Approximate values from a learned model.

AuSiNS(100) surface (Pbca, No. 61), from the bulk band edges
functional: ML-r²SCAN
IP: 5.74 eV

Sr5Al2As6 (Pbam), (121) surface, from the bulk band edges
functional: ML-r²SCAN
IP: 3.69 eV